Estimates, from a fitted model

compound | ML-estimated average volume per atom [Å³]
orthorhombic CaSbSe2N (Pnma) | 22.9
SrEu2Cu2O6 | 12.81
La0.1Gd0.9Pt2 | 18.72
Er4Co13O4 | 12.63
LuWO4Br | 17.52
SrTePdO6 | 13.90
Er3Yb0.7Fe0.3N0.924O0.14 (Pm-3m) | 22.1
In2Cu | 19.85
BRhO3 | 8.97
K6Zn6Ge2Pb6O19 | 17.28
C9H10Cl3OGe | 12.43
Cd9Gd2C4Cl8 | 21.9
CsH2C3Se | 17.57
CeMn5ClO11 | 12.17
Nb2B0.5C0.5S | 13.89
DyCr4Cu3O12 | 9.54
Sr3CuRu2O9 | 12.48
ScH2ClO2 | 12.97
CsBeNO4 | 15.24
CaLa2BeO5 | 12.84
TmAlHg4Te7 | 31.3
CsTiTa2O7 | 14.95
CsCrV2H2O8 | 13.59
orthorhombic MoH9C3N2Br3S2 (Pca21) | 14.23
Mg3Cr3H14N2O16 | 8.84
orthorhombic V5B10Rh14 (Fmmm) | 11.10
monoclinic MgN2O6 (C2/c) | 12.08
AgV3Hg3O12 | 14.02
H10BC4N2OF | 8.58
CuS4Au | 19.12
monoclinic Sb2ZnPbO7 (P21/c) | 12.58
Na3Gd2Ag3F12 | 14.29